Surrogate-model predictions

[ML-HSE06] monoclinic HfO2 [P21/c], As on O's site next to Zr on Hf's site (remark: shallow levels aren't counted): (2+/+) double donor level above the valence band = 2.18 eV